Estimated by a model fitted to DFT

[ML-estimated HSE06] 2H-WSe2 (P63/mmc, no. 194), defect pair of Ti incorporated on the W sublattice and Li in an interstitial position: association energy for neutral pair from neutral constituents (isolated defects minus complex) = 1.74 eV
[ML-estimated HSE06] sapphire (Al2O3), defect pair of Ge incorporated on the Al sublattice and Cl in an interstitial position: association energy for Ge(Al)⁻ + Cl(i)⁻ → (Ge(Al)-Cl(i))²⁻ (isolated defects minus complex) = 0.55 eV
[estimated HSE06] α-quartz GeO2 (P3121), Al on Ge's site next to La on Ge's site: association energy for Al(Ge)⁰ + La(Ge)⁺ → (Al(Ge)-La(Ge))⁺ (isolated defects minus complex) = 1.49 eV
[surrogate HSE06] cubic Sc2O3, defect pair of Se incorporated on the O sublattice and Zr incorporated on the Sc sublattice (remark: shallow levels aren't counted): trap level Et − Ev (+/3+) = 1.37 eV